scandium orthoniobate in Pnc2, no. 30, tungsten incorporated on the niobium sublattice by ML-r2SCAN with HSE06 band edges (remark: further charges may be stable) -> transition level below conduction band (+1/0) 1.15 eV
ScVO8S2 in P2_1/c, no. 14, manganese incorporated on the vanadium sublattice by ML-DD-RSH-CAM (remark: further charges may be stable) -> transition level below conduction band (+1/0) 3.65 eV
Li5Be2PN2 in P42/mcm, Al on Be's site by ML-DFT-HSE06 (remark: further charges may be stable) -> transition level below conduction band (+1/0) 0.50 eV
ordered In1.5Al0.5O3 in P-1, no. 2, iron incorporated on the indium sublattice by ML-DFT-HSE06 (remark: further charges may be stable) -> transition level below conduction band (+1/0) 2.38 eV